Machine-learning estimates, not calculations

compound	space group	system	theory	remark	result
W	Im-3m	C on W moving with a neighbouring V_W, bcc	ML-r2SCAN	-	activation energy for migration 1.94 eV
zinc-blende SiGe	F-43m	Ge at an interstitial site adjacent to one P atom in place of a host Si atom, an ordered alloy	surrogate HSE06	shallow levels aren't counted	+1/0 thermodynamic level below the CBM 0.2 eV
wurtzite GaN	-	complex of niobium on the gallium site and substitutional strontium on the gallium sublattice	ML-predicted HSE06	-	pair binding energy at total charge +1 1.23 eV
3C-SiC	F-43m	Be_Si substitutional defect paired with substitutional B on the C site at nearest-neighbour distance	ML-predicted HSE06	-	binding energy for all-neutral constituents 1.7 eV
cuprite (Cu2O)	-	Ba_Cu-Sr_Cu complex	ML-predicted HSE06	-	pair binding energy (Ba_Cu(+1) + Sr_Cu(+1) → Ba_Cu–Sr_Cu(+2)) -0.16 eV
hafnon, HfSiO4	-	Mg_Hf-Sn_Si complex	ML-predicted HSE06	-	fixed-charge binding energy (q = -2) 0.21 eV
β-Si3N4	-	complex of germanium at a silicon site and sulfur on the nitrogen site	surrogate HSE06	shallow levels aren't counted	-1/-3 ionization level above the VBM 5.56 eV
bixbyite Y2O3	-	Mn on the Y sublattice immediately neighbouring substitutional Ta on the Y site	ML-predicted HSE06	shallow levels aren't counted	location of ε(+4/+3) above the valence band edge 0.04 eV
rutile GeO2	-	P occupying one Ge site in the first coordination shell of La at a site normally held by Ge	ML-predicted HSE06	shallow levels aren't counted	energy of the +2/+1 transition above the valence band top 0.17 eV
m-HfO2	-	complex of Ba replacing a Hf atom and substitutional Se on the O sublattice	surrogate HSE06	shallow levels aren't counted	thermodynamic charge transition level (0/-2) from the valence band 2.6 eV
C	Fd-3m	Cr_i defect paired with Si substituting for C at nearest-neighbour distance	ML-HSE06	-	energy lowering upon pairing, Si_C(0) + Cr_i(0) → Si_C–Cr_i(0) 0.79 eV
cubic AlAs	-	Se-on-As substitution and the H interstitial on neighbouring sites	ML-estimated HSE06	-	binding energy (positive if they attract) (Se_As(+1) + H_i(+1) → Se_As–H_i(+2)) -0.41 eV